crystal & symmetry & case & method & remark & result \\
\hline
ErRhS₃ & Pnma, #62 & selenium at the sulfur position, at the allowed chemical potentials that minimize its formation energy & ML-r2SCAN with HSE06 band edges & further charges may be stable & midgap formation energy 0.21 eV \\
PbSnTe₂ & P4/mmm, #123 & interstitial boron atom & an ML model of the study of a defect (r2SCAN+rVV10, against HSE06's band edges) & further charges may be stable & ΔEf of the defect at midgap under optimal growth conditions for its formation 2.79 eV \\